Machine-learning estimates, not calculations

{"formula": "MgPd(100) on top of TaRu(111)", "xc": "ML-r²SCAN+rVV10", "interfacial work of separation [J m-2]": 3.92}